ML-r²SCAN+rVV10 gives tetragonal K2CdSiTe2Se2 in I4/mmm, No. 139 a vibrational Helmholtz free energy at 50 K of 23.4 meV per atom.
ML-DFT (r2SCAN) gives tetragonal NiPt3Zn4 in I4/mmm, No. 139 an unscreened Drude ħω_p of 6.99 eV.
ML-r²SCAN shifted to the HSE06 gap gives rhombohedral CaZn3H6N2O12 in R3, No. 146 a no(589 nm) of 1.66.
ML-DFT (r2SCAN) predicts that monoclinic Ta6Nb5Mo3B8C8 in Cm, No. 8 has a density of 10.4 g cm⁻³.